* amorphous Ge50Se21Te29: ML-r²SCAN with HSE06's shift (remark: a learned potential made the glass; this method failed a lab check) predicted Tauc optical gap 0.49 eV
* In0.5Al0.5P/Ge on GaAs(001): ML-HSE06 with spin–orbit coupling (remark: this method failed a lab check) valence band discontinuity ΔE<sub>v</sub> (positive if higher in In<sub>0.5</sub>Al<sub>0.5</sub>P) -1.32 eV
* rhombohedral MgTiO<sub>3</sub> (10-10) surface in #148, from the bulk band edges: ML-DFT-HSE06 E<sub>vac</sub> − E<sub>VBM</sub> 7.66 eV
* cubic Pt<sub>2</sub>ZrAl in #225: ML-DFT-r2SCAN plasma frequency 5.76 eV
* hexagonal Hf in #194, single manganese impurity atom: ML-DFT-r2SCAN heat of solution with respect to the pure elemental solute 0.42 eV
* orthorhombic Ti<sub>3</sub>Ta<sub>18</sub>Nb<sub>3</sub>Hg<sub>5</sub>Na (110) surface in #35: ML-RPBE adsorption energy of atomic oxygen at the GGA-RPBE level -2.55 eV
* orthorhombic SrZnAl<sub>3</sub>BO<sub>8</sub> in #31: ML-DFT-HSE06 predicted electronic band gap 5.72 eV
* orthorhombic YSc<sub>8</sub>Mn<sub>2</sub>InIr<sub>2</sub> in #65: ML-r²SCAN, quasi-harmonic to first order mean linear thermal expansion coefficient at 300 K from r2SCAN 10.6 ppm/°C
* tetragonal Ti<sub>2</sub>Pd<sub>2</sub>Sn (001) surface in #107: ML-DFT-r2SCAN electron work function 4.44 eV
* Ir (111) bonded to Ti<sub>5</sub>Si<sub>3</sub> (10−10): ML-r²SCAN+rVV10 (remark: this method failed a lab check) separation work 5.35 J m⁻²
* monoclinic ScSbO<sub>4</sub> in #15: ML-r²SCANh (remark: without LO-TO splitting) highest-frequency Γ mode without LO–TO splitting 764 cm-1
* trigonal Bi<sub>4</sub>SnS<sub>7</sub> in #164, missing Bi atom (VBi), at the chemical potential limit most favorable to the defect: ML-r²SCAN+rVV10 with HSE06 band edges (remark: further charges may be stable) energy of defect formation with the Fermi level at the gap centre 0.91 eV
* AlGaN (Al content 18.75%)/In<sub>0.125</sub>Al<sub>0.3125</sub>Ga<sub>0.5625</sub>N interface, coherently strained to (10−10)-oriented In<sub>0.1875</sub>Ga<sub>0.8125</sub>N: ML-HSE06 with spin–orbit coupling (remark: this method failed a lab check) conduction band discontinuity ΔE<sub>c</sub> (positive if higher in In<sub>0.125</sub>Al<sub>0.3125</sub>Ga<sub>0.5625</sub>N) -0.13 eV
* Al0.1875Ga0.8125As/GaAs0.3125P0.6875 on AlAs(001): ML-HSE06 with spin–orbit coupling (remark: this method failed a lab check) conduction band discontinuity ΔE<sub>c</sub> (positive if higher in GaAs<sub>0.3125</sub>P<sub>0.6875</sub>) 0.07 eV
* tetragonal LuAgSb<sub>2</sub> in #129: ML-DFT-r2SCAN predicted electronic band gap 0.00 eV
* LaAlO<sub>3</sub>/NaTaO<sub>3</sub> interface, coherently strained to (001)-oriented NaNbO<sub>3</sub>: an ML model of a dielectric-dependent hybrid with spin–orbit coupling (remark: this method failed a lab check) valence band discontinuity ΔE<sub>v</sub> (positive if higher in LaAlO<sub>3</sub>) 0.36 eV
* glassy Ta<sub>0.53</sub>Y<sub>0.27</sub>Zr<sub>0.2</sub>O<sub>2.13</sub>: ML-r²SCAN+rVV10 (remark: a learned potential made the glass) mass density (ρ) 6.94 g/cm^3
* Co (0001) bonded to CaWO<sub>4</sub> (001): ML-r²SCAN+rVV10 with HSE06 band edges n-SBH 1.36 eV
* rhombohedral Sc<sub>2</sub>Ni<sub>9</sub>In in #166: ML-DFT-r2SCAN ΔH<sub>f</sub> -0.30 eV atom⁻¹
* triclinic Ba<sub>2</sub>Al<sub>4</sub>In<sub>3</sub>OsO<sub>12</sub> in #1: ML-DFT-HSE06 predicted electronic band gap 1.81 eV
* amorphous Sn37In37Ga16Al10 oxide: ML-DFT-r2SCAN (remark: a learned potential made the glass) DC dielectric constant 14.3
* tetragonal WSi<sub>2</sub> (110)/rhombohedral In<sub>5</sub>Cl<sub>9</sub> (10-11) interface: ML-r²SCAN+rVV10 with HSE06 band edges (remark: this method failed a lab check) n-SBH 1.05 eV
* orthorhombic CaYGaO<sub>4</sub> in #63: ML-G0W0 with spin-orbit coupling predicted electronic band gap 5.37 eV
* Sc5Mg24 in I-43m: ML-DFT-PBEsol modulus of rigidity 20.9 GPa